Surrogate-model predictions

With estimated r²SCAN+rVV10, we obtain for Pm-3m ThRh3(100) on Fm-3m Co(100) a W_sep of 4.7 J/m^2.
Calculations on the PdF4(110)/SrZnO2(001) interface with estimated r²SCAN+rVV10 yield a W_sep of 2.25 J/m^2.
Calculations on the Al2Ge2O7(100)/cubic C(100) interface with estimated r²SCAN+rVV10 yield a W_sep of 2.27 J/m^2.
With estimated r²SCAN+rVV10, we obtain for the ScAs(100)/Ta2B(101) interface a W_sep of 2.82 J/m^2.
Calculations on the SrSn(010)/ThIr5(10-10) interface with estimated r²SCAN+rVV10 yield a W_sep of 2.43 J/m^2.
Calculations on I41/amd Mo2N(101) on Pm-3m TiTc(100) with estimated r²SCAN+rVV10 yield a W_sep of 6.16 J/m^2.
With estimated r²SCAN+rVV10, we obtain for Pb(001) on BeO(11−20) (wurtzite structure) (remark: this method failed a lab check: a work of adhesion's change between two substrates) a W_sep of 0.35 J/m^2.
With estimated r²SCAN+rVV10, we obtain for the MoSi2(110)/PtSn2(111) interface a W_sep of 1.86 J/m^2.
Calculations on the VNi3(101)/NaYS2(0001) interface with estimated r²SCAN+rVV10 (remark: this method failed a lab check: work of separation) yield a W_sep of 0.78 J/m^2.
With estimated r²SCAN+rVV10, we obtain for the ScPtSb(110)/RbLaO2(10-14) interface a W_sep of 0.84 J/m^2.
Calculations on the YCu5(0001)/Au(111) interface with estimated r²SCAN+rVV10 yield a W_sep of 3.34 J/m^2.
With estimated r²SCAN+rVV10, we obtain for the Pa(101)/BaPd(010) interface a W_sep of 1.82 J/m^2.
Calculations on the cubic TaN(100)/ScAl3(111) interface with estimated r²SCAN+rVV10 yield a W_sep of 2.1 J/m^2.
Calculations on the ScAs(100)/SnTe(111) interface with estimated r²SCAN+rVV10 (remark: this method failed a lab check: work of separation) yield a W_sep of 0.52 J/m^2.
With estimated r²SCAN+rVV10, we obtain for the Nb3Au(100)/CuS2(100) interface a W_sep of 3.91 J/m^2.
With estimated r²SCAN+rVV10, we obtain for Y(0001)/ZnTiO3(10−14) (remark: this method failed a lab check: a work of adhesion's change between two substrates) a W_sep of 2.99 J/m^2.
With estimated r²SCAN+rVV10, we obtain for the W2B(101)/InAs(110) interface (remark: this method failed a lab check: work of separation) a W_sep of 2.28 J/m^2.
With estimated r²SCAN+rVV10, we obtain for C2221 BaNb2O6(001) on P21/c TaON(111) a W_sep of 1.76 J/m^2.
With estimated r²SCAN+rVV10, we obtain for Ce(001) on LaAlO3(10−14) (rhombohedral perovskite structure) (remark: this method failed a lab check: a work of adhesion's change between two substrates) a W_sep of 2.15 J/m^2.
With estimated r²SCAN+rVV10, we obtain for the YRh2(110)/Sc2S3(001) interface (remark: this method failed a lab check: work of separation) a W_sep of 1.94 J/m^2.
Calculations on the Mg2V2O7(010)/CuInS2(101) interface with estimated r²SCAN+rVV10 yield a W_sep of 0.44 J/m^2.
Calculations on Fm-3m ErAs(100) on I-42m Cu2CdSnS4(001) with estimated r²SCAN+rVV10 (remark: this method failed a lab check: work of separation) yield a W_sep of 1 J/m^2.
Calculations on the cubic HfO2(110)/CsS(010) interface with estimated r²SCAN+rVV10 yield a W_sep of 0.59 J/m^2.
Calculations on the TiS3(001)/SrAu2O4(110) interface with estimated r²SCAN+rVV10 yield a W_sep of 0.53 J/m^2.